Estimated by a model fitted to DFT

1. zinc-blende ZnSe, Ta_{i} migration, charge state +5: ML-estimated r²SCAN migration barrier 1.99 eV
2. β-silicon nitride, Re_{i} migration, charge state +1: ML-estimated HSE06 migration barrier 0.87 eV
3. HfO2 (P21/c), Fe migration by the interstitial mechanism, monoclinic, charge +2: ML-estimated HSE06 migration barrier 3.43 eV
4. rhombohedral LAO, Pd_{i} migration, charge state +2: ML-predicted r²SCAN migration barrier 2.38 eV
5. zinc-blende indium(III) phosphide, Ni_{i} migration, charge state +2: ML-r²SCAN migration barrier 0.96 eV
6. zinc-blende gallium(III) arsenide, vacancy-assisted diffusion of substitutional tungsten on gallium sites, charge state 0: ML-estimated r²SCAN migration barrier 2.3 eV
7. 3C-silicon carbide, vacancy-assisted diffusion of substitutional cadmium on silicon sites, charge state -2: surrogate HSE06 migration barrier 3.97 eV
8. Al2O3 (R-3c), As migration by the vacancy mechanism, corundum, on O's site, paired with a vacancy of O, charge -1: ML-predicted HSE06 migration barrier 4.86 eV
9. ordered crystalline IGZO, H_{i} migration, charge state -1: ML-estimated r²SCAN migration barrier 0.91 eV
10. zinc-blende ZnTe, vacancy-assisted diffusion of substitutional rhenium on zinc sites, charge state +1: ML-r²SCAN migration barrier 1.85 eV
11. fcc gold, vacancy-assisted diffusion of substitutional tantalum on gold sites: ML-predicted r²SCAN migration barrier 1.09 eV
12. cuprite copper(I) oxide, Si_{i} migration, charge state +4: ML-estimated HSE06 migration barrier 1.3 eV